Rough figures, taken from calculations and perturbed at random

monoclinic HfO2, hafnium-site barium next to an oxygen vacancy (BaHf–VO); approximate HSE06 (remark: the host may rearrange around Ba_Hf–v_O(+2); a lower state of Ba_Hf–v_O(+2) may be missing); (2+/0) thermodynamic transition level above the valence band edge: 0.94 eV
4H-SiC (P63mc), Cl on C's site next to P on C's site; approximate HSE06 (remark: Cl_C–P_C(+4) may not be converged); (4+/3+) thermodynamic transition level above the valence band edge: 1.35 eV